Estimated by a model fitted to DFT

According to surrogate r²SCAN+rVV10, Im-3m Cs(110) on I41md TaAs(101) has a work of separation (WoS) of 1.3 J/m^2.
At the surrogate r²SCAN+rVV10 level, ScPdSb(110) (F$\bar{4}$3m) on a Na$_{3}$PaF$_{8}$(110) (I4/mmm) substrate shows a work of separation (WoS) of 1 J/m^2.
At the surrogate r²SCAN+rVV10 level, HoRh(111) (Pm$\bar{3}$m) on a TiO$_{2}$(101) (P4$_{2}$/mnm) substrate (remark: this method failed a lab check: work of separation) shows a work of separation (WoS) of 2.1 J/m^2.
According to surrogate r²SCAN+rVV10, Ir(110) (Fm$\bar{3}$m) on a PtSb(10$\bar{1}$1) (P6$_{3}$/mmc) substrate has a work of separation (WoS) of 3.6 J/m^2.
At the surrogate r²SCAN+rVV10 level, YZn(110) (Pm$\bar{3}$m) on a Mo$_{3}$Ge(100) (Pm$\bar{3}$n) substrate shows a work of separation (WoS) of 3.2 J/m^2.
At the surrogate r²SCAN+rVV10 level, Ni$_{3}$Si(110) (Pm$\bar{3}$m) on a Fe$_{3}$Al(110) (Fm$\bar{3}$m) substrate shows a work of separation (WoS) of 4.6 J/m^2.
At the surrogate r²SCAN+rVV10 level, P-6m2 MoC(10-10) on C2/m TaAs2(10-1) shows a work of separation (WoS) of 2 J/m^2.
At the surrogate r²SCAN+rVV10 level, Ibam Ba2ZnAs2(010) on Fm-3m Li3Sb(110) shows a work of separation (WoS) of 0.6 J/m^2.